Values estimated by a neural network for possibly hypothetical materials (not calculations):

We ran ML-r²SCAN on BaSrS₂SnSi [P3m1] and found that its mean sound speed is 2.6 km/s.